Estimated by a model fitted to DFT

formula  symmetry  case  functional  result
wurtzite aluminium nitride  No. 186  carbon–manganese defect pair (CN–MnAl)  ML-estimated DFT-HSE06  binding energy (positive if they attract) (C_N(+3) + Mn_Al(+2) → C_N–Mn_Al(+5)) 0.26 eV
beta-Si3N4  P63/m  P on N's site next to a vacancy of N  estimated DFT-HSE06  binding energy (positive if they attract) (P_N(+2) + v_N(+1) → P_N–v_N(+3)) 0.46 eV
cubic red copper oxide (Cu2O)  No. 224  carbon–fluorine defect pair (CCu–FO)  surrogate DFT-HSE06  binding energy (positive if they attract) (between neutral defects) 1.77 eV
zinc-blende GaAs  F-43m  Sr on Ga's site next to interstitial F  ML-predicted DFT-HSE06  binding energy (positive if they attract) (between neutral defects) 1.08 eV
ferroelectric orthorhombic hafnium(IV) oxide  -  zirconium–hafnium defect pair (Zr_Hf–Hf_i)  ML-estimated DFT-HSE06  binding energy (positive if they attract) (Zr_Hf(-1) + Hf_i(-2) → Zr_Hf–Hf_i(-3)) 0.45 eV
diamond-cubic Ge  Fd-3m  Li on Ge's site next to Pt on Ge's site  surrogate DFT-HSE06  binding energy (positive if they attract) (between neutral defects) 1.67 eV
C  Fd-3m  Sc on C's site next to a vacancy of C  surrogate DFT-HSE06  binding energy (positive if they attract) (Fermi level at mid-gap) 8.09 eV
wurtzite ZnO  P63mc  La on Zn's site next to interstitial Co  surrogate DFT-HSE06  binding energy (positive if they attract) (La_Zn(+1) + Co_i(+1) → La_Zn–Co_i(+2)) -0.5 eV
α-gallium mononitride  -  hafnium–indium defect pair (HfGa–InGa)  ML-estimated DFT-HSE06  binding energy (positive if they attract) (between neutral defects) 0.02 eV
c-diindium trioxide  -  sodium–sulfur defect pair (NaIn–SO)  ML-DFT-HSE06  binding energy (positive if they attract) (Na_In(-2) + S_O(0) → Na_In–S_O(-2)) 0.55 eV
rutile GeO2  P42/mnm  Nb on Ge's site next to W on Ge's site  surrogate DFT-HSE06  binding energy (positive if they attract) (Nb_Ge(+1) + W_Ge(0) + e⁻ → Nb_Ge–W_Ge(0)) 0.43 eV
θ-Al2O3  C2/m  Ti on Al's site next to interstitial Li  ML-estimated DFT-HSE06  binding energy (positive if they attract) (Ti_Al(-1) + Li_i(+1) → Ti_Al–Li_i(0)) 1.11 eV
4H-carborundum  No. 186  cadmium–vacancy defect pair (CdC–VC)  estimated DFT-HSE06  binding energy (positive if they attract) (Cd_C(-1) + v_C(+1) → Cd_C–v_C(0)) 3.62 eV
elemental silicon-I  -  oxygen–potassium defect pair (O_Si–K_i)  ML-predicted DFT-HSE06  binding energy (positive if they attract) (Fermi level at the conduction band's bottom) 1.54 eV
β-Ga2O3  C2/m  Ba on Ga's site next to Mg on Ga's site  ML-predicted DFT-HSE06  binding energy (positive if they attract) (between neutral defects) 0.96 eV
α-quartz SiO2  P3221  F on O's site next to Y on Si's site  ML-DFT-HSE06  binding energy (positive if they attract) (F_O(-1) + Y_Si(-1) → F_O–Y_Si(-2)) 0.12 eV
MgO  Fm-3m  B on Mg's site next to C on O's site  ML-predicted DFT-HSE06  binding energy (positive if they attract) (B_Mg(+1) + C_O(-2) → B_Mg–C_O(-1)) 3.53 eV
A-lanthanum sesquioxide  -  carbon–strontium defect pair (CO–SrLa)  estimated DFT-HSE06  binding energy (positive if they attract) (C_O(+4) + Sr_La(-1) → C_O–Sr_La(+3)) 0.87 eV
wurtzite BeO  -  Ag substitutional on Be adjacent to the Na interstitial  ML-DFT-HSE06  binding energy (positive if they attract) (between neutral defects) 7.24 eV
2H-tungsten(IV) selenide  No. 194  silver–nitrogen defect pair (AgW–NSe)  ML-predicted DFT-HSE06  binding energy (positive if they attract) (Ag_W(-2) + N_Se(-1) → Ag_W–N_Se(-3)) -0.52 eV
alpha-tin(II) oxide  No. 129  fluorine–copper defect pair (F_O–Cu_i)  ML-DFT-HSE06  binding energy (positive if they attract) (between neutral defects) -0.19 eV
rutile titanium(IV) oxide  No. 136  carbon–tin defect pair (CO–SnTi)  ML-predicted DFT-HSE06  binding energy (positive if they attract) (C_O(+4) + Sn_Ti(0) → C_O–Sn_Ti(+4)) 0.18 eV
m-zirconium(IV) oxide  -  carbon–chlorine defect pair (C_O–Cl_i)  estimated DFT-HSE06  binding energy (positive if they attract) (C_O(+1) + Cl_i(0) → C_O–Cl_i(+1)) 1.85 eV
sphalerite (zinc monosulfide)  -  gallium–tin defect pair (GaZn–SnZn)  ML-predicted DFT-HSE06  binding energy (positive if they attract) (between neutral defects) 0.31 eV